Estimated by a model fitted to DFT

* HfO2 (Pca21), Nb substituting for Hf and the Br-on-O substitution on neighbouring sites: ML-predicted HSE06 (remark: shallow levels aren't counted) +2/+1 charge-state transition energy above the VBM 3.53 eV
* alpha-Al2O3, nearest-neighbor pair of interstitial chromium and boron at an aluminum site: ML-predicted HSE06 pair binding energy at total charge +3 1.33 eV
* α-quartz SiO2, interstitial Li atom next to an extra K atom between lattice sites: ML-HSE06 binding energy with pair and constituents neutral 3.83 eV
* 4H-SiC (P63mc), interstitial Ni next to interstitial vanadium (V, which isn't a vacancy): ML-estimated HSE06 association energy (energy released on pairing) for neutral pair from neutral constituents 1.05 eV
* monoclinic ZrO2 (P21/c), 1NN complex of W substituting for Zr with substitutional Ni on the Zr site: estimated HSE06 complex binding energy, Ni_Zr(-2) + W_Zr(+2) → Ni_Zr–W_Zr(0) 1.1 eV